Approximate values from a learned model for materials that may not exist (not calculations)

La on Hg's site in HgS [F-43m] was studied in ML-HSE06 (remark: further charges may be stable), where its transition level ε(+1/0) measured from the VBM equals 0.35 eV.
Fm-3m PrH2(111) on Fm-3m Li3Sb(110), fit 2 was studied in ML-r²SCAN+rVV10 with HSE06 band edges (remark: this method failed a lab check; 4f levels left out), where its φBn equals 0.17 eV.